{"formula": "LaAu12", "sg": "#139", "xc": "ML-r2SCAN", "mean atomic volume [Å³/atom]": 19.4}